Estimated by a model fitted to DFT

surrogate HSE06 gives Sc atom at an interstitial site in charge state +3 in 3C-SiC an energy barrier for diffusion (excluding formation) of 3.01 eV.
ML-predicted HSE06 predicts that the -2 state of Ni(In) diffusing via V(In) in bixbyite In2O3 has a migration barrier of 2.15 eV.
ML-predicted r2SCAN gives interstitial Fe atoms carrying total charge +2 in θ-Al2O3 an activation energy for migration of 0.52 eV.